Estimated by a model fitted to DFT

Within ML-estimated HSE06, the Re_Hf-Ta_Hf pair in monoclinic HfO2 (remark: shallow levels aren't counted) is found to have a transition level above valence band (-1/-2) of 5.04 eV.